Learned estimates of DFT results for possibly hypothetical materials (not simulated directly).

Within ML-GW (G0W0 from HSE06), Ag₂ZnSiTe₂Se₂ [Fmm2, orthorhombic] is found to have an estimated band gap of 1.22 eV.
Mn2GaCrS4 [P21/m] was studied in ML-HSE06 hybrid DFT, where its estimated band gap equals 1.59 eV.
Ni₃NbO₆ [C2, monoclinic] was studied in ML-HSE06 hybrid DFT, where its estimated band gap equals 1.97 eV.
Rb₅Na₄Ag₆Bi₂Sb₃Br₃₀ [P-1, triclinic] was studied in ML-HSE06 hybrid DFT, where its estimated band gap equals 2.71 eV.
Within ML-HSE06 hybrid DFT, TlPbPuBr6 [P-31c] is found to have an estimated band gap of 3.33 eV.
C₆H₅N₃O₂ [P6₃mc, hexagonal] was studied in ML-HSE06 hybrid DFT, where its estimated band gap equals 3.93 eV.
C5H8S2 [P21/c] was studied in ML-DD-RSH-CAM with spin-orbit coupling, where its estimated band gap equals 6.19 eV.
Within ML-HSE06 hybrid DFT, PtRhO₄ [P2/m, monoclinic] is found to have an estimated band gap of 0.00 eV.
F2Zn(Sn2H3O2N3)2·4H2O [P21/c] was studied in ML-HSE06 hybrid DFT, where its estimated band gap equals 3.95 eV.
Ge₁₂H₁₄N₄O₅ [P-1, triclinic] was studied in ML-HSE06 hybrid DFT, where its estimated band gap equals 3.16 eV.
CuInGe₂P₄ [P2₁2₁2₁, orthorhombic] was studied in ML-HSE06 hybrid DFT, where its estimated band gap equals 1.25 eV.
Rb₂NaNbO₄ [C2/m, monoclinic] was studied in ML-HSE06 hybrid DFT, where its estimated band gap equals 5.66 eV.